Neural-network predictions for materials that may not exist (not simulated directly).

With ML-r2SCAN+rVV10, we obtain for hexagonal CdS(11-20) deposited on Rb2Te(110), lattice match 2 (remark: this method failed a lab check) an ideal work of separation (W_sep) of 0.5 J/m^2.

With ML-r2SCAN+U, we obtain for Mg11Co2O13 [#71] a predicted E_gap of 3.3 eV.